(Al₂O₃)₀.₄₉₃(SiO₂)₀.₂₆₉(MgO)₀.₂₃₉ glass; ML-r2SCAN (remark: a learned potential made the glass); estimated band gap including tail states: 4.11 eV
Si₈Te₉₂ glass (at.%); ML-r2SCAN+D3 (remark: a learned potential made the glass); estimated band gap excluding tail states: 0.91 eV
(Al₂O₃)₀.₃₅₁(SiO₂)₀.₄₈₆(MgO)₀.₁₆₂ glass; ML-r2SCAN (remark: a learned potential made the glass); estimated band gap including tail states: 4.31 eV
amorphous Te53Al28Ta19 oxynitride with 38% N; ML-HSE06 (remark: a learned potential made the glass); estimated band gap including tail states: 2.78 eV
amorphous As27Te16S57; ML-r2SCAN+D3 (remark: a learned potential made the glass); estimated band gap excluding tail states: 1.65 eV
Ge₄₁Sb₁₆Te₃₆Se₇ glass (at.%); ML-r2SCAN+D3 (remark: a learned potential made the glass); estimated band gap excluding tail states: 0.99 eV
amorphous As9Te9Se70S12; ML-HSE06 (remark: a learned potential made the glass); estimated band gap excluding tail states: 2.02 eV
(SiO₂)₀.₇₂₅(Ta₂O₅)₀.₀₈₂(Y₂O₃)₀.₀₈₈(TiO₂)₀.₁₀₅ glass; ML-HSE06 (remark: a learned potential made the glass); estimated band gap including tail states: 4.82 eV
amorphous Si11Se74Te15; ML-r2SCAN+D3 (remark: a learned potential made the glass); estimated band gap excluding tail states: 1.44 eV
As₁₁Te₈₁S₈ glass (at.%); ML-r2SCAN+D3 (remark: a learned potential made the glass); estimated band gap excluding tail states: 0.89 eV
Ga₈Ge₁₇As₁₂Se₆₃ glass (at.%); ML-r2SCAN+D3 (remark: a learned potential made the glass); estimated band gap excluding tail states: 1.70 eV
amorphous Si73Ta19Ti8 oxynitride with 21% N; ML-r2SCAN (remark: a learned potential made the glass); estimated band gap including tail states: 2.35 eV
amorphous Y37Al36Sc14Sb13 oxide; ML-r2SCAN (remark: a learned potential made the glass); estimated band gap including tail states: 3.80 eV
As₁₂Sb₁₂Te₆₀Se₁₆ glass (at.%); ML-HSE06 (remark: a learned potential made the glass); estimated band gap excluding tail states: 1.26 eV
(La₂O₃)₀.₃₇(SiO₂)₀.₃₇(MgO)₀.₂₆ glass; ML-HSE06 (remark: a learned potential made the glass); estimated band gap including tail states: 5.32 eV
amorphous As49Ta41Ti10 oxynitride with 28% N; ML-r2SCAN (remark: a learned potential made the glass); estimated band gap including tail states: 2.30 eV